# Properties predicted by machine learning for real and hypothetical materials (not calculations)

## WMoCoGaMn (space group C2)
ML-r2SCAN meta-GGA results
room-temperature resistivity: 64 μΩ cm

## Hg0.5Mg0.5S0.5Te0.5/InP0.5Sb0.5 on In0.25Al0.75Sb(001)
ML-HSE06+SOC results
remark: this method failed a lab check
valence band offset (Hg0.5Mg0.5S0.5Te0.5 relative to InP0.5Sb0.5): -0.61 eV

## a-Si0.58Al0.34Y0.08O1.79
ML-r2SCAN meta-GGA results
remark: a learned potential made the glass
estimated band gap (tail states included): 4.64 eV

## KNb0.5Ta0.5O3/BiSc0.75Al0.25O3 heterostructure on La0.5Bi0.5AlO3(001)
an ML model of a dielectric-dependent hybrid+SOC results
remark: this method failed a lab check
valence band offset (KTa0.5Nb0.5O3 relative to BiAl0.25Sc0.75O3): -1.15 eV

## AlZn2Sc6 (space group P4_2/m), (100) surface
ML-r2SCAN meta-GGA results
E_vac − E_F: 3.34 eV

## NiMgO3 (space group P-31c)
ML-r2SCAN+U results
hole eff. mass: 3.7 m₀

## amorphous silicon magnesium boron oxynitride (Mg/(Si+Mg+B) = 0.08, B/(Si+Mg+B) = 0.08, N/(N+O) = 0.59)
ML-r2SCAN+rVV10 results
remark: a learned potential made the glass
energy of formation from the elements: -1.74 eV atom⁻¹

## GaLiCs2Br6 (space group Fm-3m)
ML-r2SCAN+rVV10 results
estimated bandgap energy: 1.64 eV

## N18H16 (space group C2/c)
ML-r2SCAN+rVV10 results
average electron effective mass: 9.0 m₀

## CuV2O6 (space group P-1), Cu migration by the vacancy mechanism, charge: 2, path: the easiest
ML-r2SCAN on a learned potential's paths results
diffusion barrier: 0.94 eV

## monolayer PtTe2 on Pb(110)
ML-r2SCAN+rVV10 results
unrelaxed W_sep: 0.55 J m⁻²

## Sm(0001) (P6_3/mmc)/BeSe(110) (F-43m) contact
ML-r2SCAN+rVV10 with HSE06 band edges results
remark: this method failed a lab check; 4f levels left out
barrier height Φ_Bn: 1.01 eV

## TaO2F (space group Cc), (11-1) surface
ML-r2SCAN meta-GGA results
surface energy per unit area: 0.87 J m⁻²

## β-Ga1.5In0.5O3/β-Al0.5In0.25Ga1.25O3 heterostructure on β-AlIn0.25Ga0.75O3(001)
an ML model of a dielectric-dependent hybrid+SOC results
remark: this method failed a lab check
valence band offset (β-In0.5Ga1.5O3 relative to β-Al0.5In0.25Ga1.25O3): 0.07 eV

## alpha-Ni2SiO4, Ni vacancy diffusion, ion charge: 2, path: the easiest
ML-r2SCAN+U on a learned potential's paths results
diffusion barrier: 1.01 eV

## WK2Cl6 (space group C2/m), (20-1) surface, from the bulk band edges
ML-HSE06 hybrid DFT results
valence band maximum below the vacuum level: 6.10 eV